# Surrogate-model predictions for materials that may not exist (not calculations)

With ML-r²SCAN, we obtain for AlGaN2(000-1) with a LaS overlayer an interface energy of 1.34 J/m².